A fitted model's guesses for possibly hypothetical materials (not simulated directly).

Calculations on Ir(111) on a MgTiO₃(0001) substrate with ML-r²SCAN+rVV10 with HSE06 band edges yield an n-type SBH of 3.01 eV.
Calculations on tetragonal SnHfSrS₅ [P4̄, tetragonal] with ML-r²SCAN yield a high-frequency dielectric constant of 6.47.
With ML-r²SCAN+rVV10, we obtain for orthorhombic Pt₃VTi [Immm, orthorhombic] a shear modulus G of 107 GPa.
Calculations on amorphous Zr75Ti25 oxide with ML-r²SCAN (remark: a learned potential made the glass) yield a static k value of 25.1.
Calculations on In incorporated on the Be sublattice in tetragonal BeMg₄S₅ [I4̄m2, tetragonal] (in the growth environment that most promotes this defect) with ML-r²SCAN with HSE06 band edges (remark: further charges may be stable) yield a defect formation energy E^f for a mid-gap Fermi level of 0.10 eV.
With ML-r²SCAN, we obtain for tetragonal Tc₄GaAu₃(103) surface [I4/mmm, tetragonal] a surface energy γ of 1.43 J/m2.
Calculations on amorphous SiO₂/HfO₂ with a mixed-oxide dipole layer (50% Sr, 50% Pm) with ML-r²SCAN (remark: a learned potential made the glass; this method failed a lab check; the HfO2 is largely crystalline) yield a gate threshold voltage shift of -0.907 V.
Calculations on Ni(001) on B-ended ZrB2(0001) (aluminium diboride structure) with ML-r²SCAN+rVV10 (remark: this method failed a lab check) yield a work of separation (WoS) of 5.64 J/m2.
With ML-r²SCAN, we obtain for tetragonal bismuth copper oxysulfide (BiCuOS) [P4/nmm, tetragonal] a high-frequency dielectric constant of 10.8.
Calculations on monoclinic BiLa₂O₅ [C2, monoclinic] with ML-r²SCAN yield an estimated E_gap of 1.19 eV.
With ML-HSE, we obtain for the (001) surface of Fr3Se2S2 [P4/nmm] (from the bulk band edges) an IP of 3.70 eV.
With ML-r²SCAN, we obtain for monoclinic TaSr₂LuO₆ [C2/c, monoclinic] a formation energy of -3.46 eV per atom.